{"compound": "Sr2Mn2SiW2O14", "space_group": "P312", "method": "ML-r2SCAN meta-GGA", "static dielectric constant": 15.1}
{"compound": "C2H6CsN4O4P", "space_group": "Fdd2", "method": "ML-r²SCAN and r²SCAN+rVV10", "static dielectric constant": 5.12}
{"compound": "PtNiF6", "space_group": "Pmmn", "method": "ML-r²SCAN+U and HSE06", "static dielectric constant": 4.61}
{"compound": "Bi11V6Sc11O48", "space_group": "C2", "method": "ML-r2SCAN meta-GGA", "static dielectric constant": 31.3}
{"compound": "AgAmTe2", "space_group": "P-42_1m", "method": "ML-r²SCANh", "static dielectric constant": 17.5}
{"compound": "RbIO3 (rubidium iodate)", "space_group": "R3m", "method": "ML-r2SCAN meta-GGA", "static dielectric constant": 7.6}
{"compound": "Ga3SbAs2", "space_group": "C2221", "method": "ML-r²SCAN and r²SCAN+rVV10", "static dielectric constant": 14.9}
{"compound": "YCN2F", "space_group": "P2_1/m", "method": "ML-r²SCANh", "static dielectric constant": 10.8}